## rhombohedral NaAsTe in R3̄, rhombohedral
ML-r2SCAN meta-GGA results
remark: without LO-TO splitting
highest optical phonon frequency at Γ: 232 cm⁻¹

## a-Te₅₆S₂₆Ge₁₈
ML-r2SCAN meta-GGA results
remark: a learned potential made the glass
ε(0): 19

## interface of SrZr₀.₇₅Hf₀.₂₅O₃ with BaZr₀.₇₅Sn₀.₂₅O₃, strained to BaZrO₃ (001)
an ML model of a dielectric-dependent hybrid + spin-orbit coupling results
remark: this method failed a lab check
CBO (BaZr₀.₇₅Sn₀.₂₅O₃ − SrZr₀.₇₅Hf₀.₂₅O₃): -0.3 eV

## tetragonal MgMo₇Sb₂P₂ in I4/mmm, tetragonal
ML-r2SCAN meta-GGA results
incompressibility: 121 GPa

## interface of InGaN (In content 37.5%) with CdZnO (Cd content 6.25%), strained to ZnO (101̄0)
ML-HSE06 + spin-orbit coupling results
remark: this method failed a lab check
VBO (In₀.₃₇₅Ga₀.₆₂₅N − Cd₀.₀₆₂₅Zn₀.₉₃₇₅O): 0.2 eV

## trigonal LiMgCoF₆ in P3̄1c, trigonal, Pt_Li defect
ML-r2SCAN with HSE06 band edges results
remark: further charges may be stable
trap level Et − Ev (+/0): 3.4 eV

## orthorhombic Mo₄Co₃Si₅ in Amm2, orthorhombic
ML-r2SCAN, quasi-harmonic to first order results
mean linear thermal expansion coefficient at 300 K from r2SCAN: 8 10⁻⁶/K

## triclinic B₁₅H₁₃Br₂CrN₃ in P1̄, triclinic
ML-HSE06 hybrid DFT results
estimated band gap Eg: 2.7 eV

## InAlAs₂(110)/NiGa interface
ML-r2SCAN meta-GGA results
specific interface energy γi: 0.9 J/m^2

## a-HfO₂-Y₂O₃-Al₂O₃ (24.3 mol% Y₂O₃ and 14.6 mol% Al₂O₃, balance HfO₂)
ML-r2SCAN+rVV10 results
remark: a learned potential made the glass
mass density: 6.9 g/cc

## monoclinic Al₆In₄Si₂Te₈Se₅ in C2, monoclinic
ML-r2SCAN+rVV10 results
shear modulus μ: 15 GPa

## tetragonal tin in I4/mmm, tetragonal, dilute Nb solute
ML-r2SCAN meta-GGA results
solution energy relative to the elemental solute: 1.6 eV